| compound | space group | theory | result |
|---|---|---|---|
| TlGeSeS | P-1 | ML-r²SCAN | electronic dielectric permittivity ε_el (r2SCAN meta-GGA) 7.73 |
| Zr₂SiPtW₂O₁₂ | #148 | ML-r2SCAN and HSE06 | electronic dielectric constant 5.67 |
| In₅Y₃Se₁₂ | #12 | ML-HSE | electronic dielectric constant 7.09 |
| cadmium aluminum selenide | #115 | ML-HSE | electronic dielectric constant 5.55 |
| MnSbSe2Cl | Pnma | ML-r2SCAN+rVV10 and PBEsol+U | electronic dielectric constant 10.0 |
| Cr₂PbO₄ | #227 | ML-r2SCAN+U and HSE06 | electronic dielectric constant 5.44 |
| K3CrS4Cl | P-43m | ML-HSE | electronic dielectric constant 3.46 |
| MgHgTe2 | P3m1 | ML-r2SCAN and r2SCAN+rVV10 | electronic dielectric constant 8.3 |
| CsK2LiBaMg3F12 | Cmcm | ML-r2SCAN and r2SCAN+rVV10 | electronic dielectric constant 2.14 |
| La6CeScS12 | R3m | ML-r²SCAN | electronic dielectric permittivity ε_el (r2SCAN meta-GGA) 5.97 |
| HgC₁₂F₂₃ | #2 | ML-r²SCAN | electronic dielectric permittivity ε_el (r2SCAN meta-GGA) 2.16 |
| TlKCs₂Si₂Se₆ | #2 | ML-HSE | electronic dielectric constant 4.22 |